Estimates, from a fitted model

Moreover, cesium trifluorozincate has an ML-estimated shear modulus of 25.5 GPa.
Moreover, Mn3Cd6Fe3Te2O18 has an ML-estimated thermal conductivity of 1.9 W/(m K).
Moreover, Fe0.98Eu0.02Te0.92 has an ML-estimated bulk modulus of 41.0 GPa.
Moreover, Dy0.95La0.05 has an ML-estimated volume per atom of 32.6 Å³.